trigonal Ni5Ti3O12 (P3, #143) by ML-r2SCAN+U+rVV10 -> density ρ 5.35 g/cm³
orthorhombic BiFe2Pb2Na2Cs2SbAs2 (Pmn21, #31) by ML-r²SCAN -> density ρ 5.84 g/cm³
CsCl-type TcV by ML-r²SCAN -> density ρ 9.2 g/cm³
hexagonal Ga5N4 (P63/mmc, #194) by ML-r²SCAN -> density ρ 6.07 g/cm³
trigonal Hf2Mg4C (P-3m1, #164) by ML-r²SCAN -> density ρ 5.50 g/cm³
YAu4Pt (F-43m) by ML-r²SCAN -> density ρ 15.9 g/cm³
triclinic Sr3BiO5 (P1, #1) by ML-r2SCAN+rVV10 -> density ρ 6.20 g/cm³
triclinic Ir3Cu4Sr3Ba7O23 (P1, #1) by ML-r²SCAN -> density ρ 7.01 g/cm³